# Properties predicted by machine learning for known or invented materials (not calculations)

1. MgAlCr2Pd14 [P4/mmm, #123]: ML-r²SCAN imaginary dielectric function ε2 (interband only) at 5 eV 5.7
2. ordered Mg0.5Zn0.5Ga [P4/mmm, #123]: ML-r²SCAN imaginary dielectric function ε2 (interband only) at 5 eV 1.8
3. Mg5ZrAu4 [P4/mmm, #123]: ML-r²SCAN imaginary dielectric function ε2 (interband only) at 5 eV 3.7
4. La4YTe5 [I4/m, #87]: ML-r2SCAN+rVV10 imaginary dielectric function ε2 (interband only) at 5 eV 9
5. Zr2AgP [I4mm]: ML-r²SCAN imaginary dielectric function ε2 (interband only) at 5 eV 9
6. Pd4Mg3In2 [P-3m1, #164]: ML-r²SCAN imaginary dielectric function ε2 (interband only) at 5 eV 5.3
7. Pt3GaSi5 [Imm2]: ML-r²SCAN imaginary dielectric function ε2 (interband only) at 5 eV 10
8. Y3Zn [P63/mmc]: ML-r²SCAN imaginary dielectric function ε2 (interband only) at 5 eV 4.9